Machine-learning estimates, not calculations

silver gallium selenide (103) on lithium niobite (0001) by ML-predicted r2SCAN+rVV10 → W_sep 0.76 J/m^2
Cmcm NbB(111) on Fdd2 Au2O3(010) by ML-predicted r2SCAN+rVV10 (remark: this method failed a lab check: work of separation) → W_sep 4.74 J/m^2
zirconium monosilicide (001) on nickel germanide (011) by ML-predicted r2SCAN+rVV10 → W_sep 2.64 J/m^2
tungsten disulfide (0001) on Ca3PN(110) by ML-predicted r2SCAN+rVV10 → W_sep 0.7 J/m^2
Pnma Ni3B(001) on P63mc ZnO(10-10) by ML-predicted r2SCAN+rVV10 (remark: this method failed a lab check: work of separation) → W_sep 2.85 J/m^2
aluminum(111) on CaIn2P2(0001) by ML-predicted r2SCAN+rVV10 (remark: this method failed a lab check: work of separation) → W_sep 1.55 J/m^2
Cr5B3(101) on dysprosium(10-10) by ML-predicted r2SCAN+rVV10 → W_sep 4.17 J/m^2
Nb3Si2(100) on molybdenum(110) by ML-predicted r2SCAN+rVV10 → W_sep 4.31 J/m^2
YIr2(110) on cubic carbon(110) by ML-predicted r2SCAN+rVV10 (remark: this method failed a lab check: work of separation) → W_sep 4.31 J/m^2
Hf5Al3N(10-10) on LaZn5(10-10) by ML-predicted r2SCAN+rVV10 → W_sep 2.8 J/m^2
Pm-3m SrHg(111) on Pm-3m TbMg(111) by ML-predicted r2SCAN+rVV10 → W_sep 2.26 J/m^2
tantalum disulfide (0001) on BaMg2Sb2(10-11) by ML-predicted r2SCAN+rVV10 (remark: this method failed a lab check: work of separation) → W_sep 0.78 J/m^2